Estimates, from a fitted model

# ML-estimated thermal conductivity [W/(m K)]; ML-estimated incompressibility [GPa]; ML-estimated volume per atom [Å³]; ML-estimated energy of formation [eV/atom]
YNO<sub>3</sub>: 2.57 74 12.56 -1.98
HfBr4 [P2/c]: 0.96 11.7 32.5 -1.58
FeZn<sub>2</sub>LiSrAs<sub>3</sub>: 2.10 54 20.2 -0.63
SrSO<sub>3</sub>: 1.81 57 14.30 -2.45
hexagonal Co<sub>0.1</sub>Mn<sub>0.9</sub>H<sub>7</sub>C<sub>3</sub>NO<sub>6</sub> [P6<sub>3</sub>, No. 173]: 1.95 26.2 10.71 -0.93
In2Te2Se: 0.90 26.8 33.5 -0.49
Ca<sub>2.52</sub>Tb<sub>1.48</sub>Bi<sub>3</sub>: 1.45 44.3 31.1 -1.00
Pb<sub>0.55</sub>Sn<sub>0.45</sub>S: 0.497 39.2 25.2 -0.53
CeCu2.52Al9.48: 31.5 94 17.12 -0.30
SnMgRb: 1.50 21.7 35.1 -0.33
BiNiHf: 11.7 111 19.28 -0.41
Mo<sub>2</sub>Bi<sub>8</sub>Hf<sub>3</sub>O<sub>24</sub>: 1.09 75 14.05 -2.06
ScGd<sub>3</sub>O<sub>6</sub>: 4.46 145 14.62 -3.85
NaNdTiO4: 1.99 115 12.88 -3.25
FeAgS<sub>0.85</sub>Se<sub>0.15</sub>: 1.20 76 17.38 -0.27
Cd<sub>2</sub>Cs<sub>4</sub>Sb<sub>2</sub>Se<sub>7</sub>: 0.470 15.5 36.1 -0.91
Mo<sub>5</sub>NaSe<sub>8</sub>: 1.93 63 20.7 -0.69
tetragonal ordered Ba<sub>0.5</sub>Ca<sub>0.5</sub>Br<sub>2</sub> [I4<sub>1</sub>/a, No. 88]: 0.80 24.9 33.6 -2.48
Sn<sub>3</sub>Dy<sub>2</sub>K<sub>6</sub>S<sub>12</sub>: 0.90 26.7 27.0 -1.40
Li9CsSe5: 2.29 29.6 20.4 -1.43
La2Eu2Er2Si6O21: 3.24 135 13.09 -3.51
Ge<sub>0.93</sub>Sn<sub>0.07</sub>: 9.6 71 23.4 -0.01
CoLuSb: 2.64 108 19.32 -0.70
Ag<sub>2</sub>CsCl<sub>3</sub>: 0.194 15.8 28.8 -1.19